Surrogate-model predictions

{"compound": "film of dinickel boride (101) on lithium(110)", "method": "ML-r²SCAN+rVV10", "separation work [J/m2]": 2.8}
{"compound": "film of strontium titanate (110) on germanium(110)", "method": "ML-r²SCAN+rVV10", "separation work [J/m2]": 1.3}